| formula | symmetry | case | method | formation energy [eV] |
|---|---|---|---|---|
| tetragonal CuAu3H | P4/nmm, no. 129 | neutral H vacancy, H-rich | ML-r2SCAN | -0.01 |
| tetragonal LaRhGe | I4/mmm, no. 139 | neutral La vacancy, La-rich | ML-r2SCAN | 3.57 |
| SrSc3B4IrN2 | P-6m2 | neutral N vacancy, N-rich | ML-r2SCAN | 4.08 |
| rhombohedral Na3TaSeS3 | R3m, no. 160 | neutral S vacancy, S-rich | ML-r2SCAN+rVV10 | 4.21 |